Output of a DFT surrogate (not calculations).

Task: estimate the ML-RPBE result for Ti3ReNi2(001) surface (P4/mmm).
Answer: energy of hydrogen adsorption with the revised Perdew–Burke–Ernzerhof (RPBE) functional -0.61 eV